GaN (000-1)–Ti5Sn3 interface | ML-r2SCAN with HSE06 band edges (remark: this method failed a lab check) | electron barrier: 0.8 eV